Q: What does ML-DFT-r2SCAN give for LaPdAg2 in P4/mmm, #123?
A: The Young's modulus of elasticity is 56 GPa.

Q: What does ML-DFT-r2SCAN give for Ta4AuC3 in P63/mmc?
A: The Young's modulus of elasticity is 327 GPa.